Machine-learning estimates, not calculations

When a P4̄3m Cu₃TaTe₄(100)/Pm3̄m K₃OI(100) junction is calculated with ML-estimated r2SCAN+rVV10, the work of interfacial separation is 0.99 J m-2.
We ran ML-estimated r2SCAN+rVV10 on a F4̄3m InP(110)/Pbcn Rh₂O₃(100) junction and found that its work of interfacial separation is 1.54 J m-2.
We ran ML-estimated r2SCAN+rVV10 on Im-3m Li(100) on Pnma Ni2Ge(001) and found that its work of interfacial separation is 2.47 J m-2.
When a Fm3̄m Cu(111)/Pm3̄m LaCd(111) junction is calculated with ML-estimated r2SCAN+rVV10, the work of interfacial separation is 2.24 J m-2.
We ran ML-estimated r2SCAN+rVV10 on a Pm3̄m HoTl(110)/R3̄c LaAlO₃(101̄4) junction (remark: this method failed a lab check: work of separation) and found that its work of interfacial separation is 2.08 J m-2.
We ran ML-estimated r2SCAN+rVV10 on Pnnm Pd2B(010) on Fm-3m KH(110) (remark: this method failed a lab check: work of separation) and found that its work of interfacial separation is 1.49 J m-2.
We ran ML-estimated r2SCAN+rVV10 on Pm-3m TbZn(110) on I4/mmm Li2CN2(101) (remark: this method failed a lab check: work of separation) and found that its work of interfacial separation is 0.84 J m-2.
When a P4₂/mnm RuO₂(101)/P4₂/mnm TiO₂(100) junction is calculated with ML-estimated r2SCAN+rVV10 (remark: this method failed a lab check: work of separation), the work of interfacial separation is 0.65 J m-2.
When Cmc21 Si2N2O(110) on Pnma YScO3(110) is calculated with ML-estimated r2SCAN+rVV10, the work of interfacial separation is 2.43 J m-2.
We ran ML-estimated r2SCAN+rVV10 on a Pm3̄m ZrRu(111)/P4₂/mnm ZnF₂(100) junction (remark: this method failed a lab check: work of separation) and found that its work of interfacial separation is 2.04 J m-2.
We ran ML-estimated r2SCAN+rVV10 on a Pnnm NiSb₂(010)/P2₁3 FeSi(110) junction (remark: this method failed a lab check: work of separation) and found that its work of interfacial separation is 1.88 J m-2.
We ran ML-estimated r2SCAN+rVV10 on an I4/mmm WSi₂(001)/I4/mmm Ba₂HfS₄(001) junction (remark: this method failed a lab check: work of separation) and found that its work of interfacial separation is 0.88 J m-2.
When a P2₁/m ZrTe₃(101̄)/P4/mmm NbIr(110) junction is calculated with ML-estimated r2SCAN+rVV10, the work of interfacial separation is 2.56 J m-2.
We ran ML-estimated r2SCAN+rVV10 on a Fm3̄m ThGe(100)/I4̄2d CdSiAs₂(101) junction (remark: this method failed a lab check: work of separation) and found that its work of interfacial separation is 1.03 J m-2.
When a Pm3̄m RuAl(100)/I4̄ ZnIn₂Te₄(001) junction is calculated with ML-estimated r2SCAN+rVV10 (remark: this method failed a lab check: work of separation), the work of interfacial separation is 3.59 J m-2.
When a C2/m Ta₂Te₃(201̄)/R3̄m RbYS₂(0001) junction is calculated with ML-estimated r2SCAN+rVV10 (remark: this method failed a lab check: work of separation), the work of interfacial separation is 0.28 J m-2.